Neural-network predictions (not simulated directly):

[an ML model of a dielectric-dependent hybrid + spin-orbit coupling] La0.5Y0.5ScO3/BaTiO3 on AgNbO3(001) (remark: this method failed a lab check): valence band step from the second layer to the first layer = -0.2 eV